| Crystal | Space group | Theory | Result |
|---|---|---|---|
| Nd$_4$Si$_2$PO$_8$Cl | No. 11 | ML-DFT (r2SCAN) | isochoric specific heat capacity (298 K) 0.373 J/(g K) |
| Bi$_3$SbSe$_6$ | No. 11 | ML-r2SCAN+rVV10 and r2SCAN | hole polaron binding energy 24.0 meV |